Estimates from a network trained on simulations for real and hypothetical materials (not first-principles results):

We ran ML-r2SCAN+rVV10 on a neutral vacancy on the Te sublattice (V_Te) in CdGeKTe4Tl (space group I222, orthorhombic) (Te-rich) and found that its formation energy is 1.3 eV.
When a neutral Mg vacancy in MgCdSe2 (space group I-42d) (Mg-rich) is calculated with ML-r2SCAN+rVV10, the formation energy is 5.5 eV.
We ran ML-r2SCAN on a neutral vacancy on the O sublattice (V_O) in radium yttrium osmium oxide Ra2YOsO6 (space group Pmc2_1, orthorhombic) (O-rich) and found that its formation energy is 4.8 eV.
When a neutral Pt vacancy in CaPt3Al2 (space group R3) (Pt-rich) is calculated with ML-r2SCAN, the formation energy is 2.2 eV.
We ran ML-r2SCAN on a neutral vacancy on the O sublattice (V_O) in lanthanum mercury oxide La3HgO2 (space group Immm, orthorhombic) (O-rich) and found that its formation energy is 6.5 eV.
We ran ML-r2SCAN on a neutral Cu vacancy in K2Cu2ThTe4 (space group C2/m) (Cu-rich) and found that its formation energy is 0.3 eV.
We ran ML-r2SCAN+rVV10 on a neutral vacancy on the Te sublattice (V_Te) in cesium lithium niobium telluride Cs2LiNbTe4 (space group Fddd, orthorhombic) (Te-rich) and found that its formation energy is 3.1 eV.
We ran ML-r2SCAN+rVV10 on a neutral vacancy on the O sublattice (V_O) in O5PtSe (space group P2_1/c, monoclinic) (O-rich) and found that its formation energy is 1.3 eV.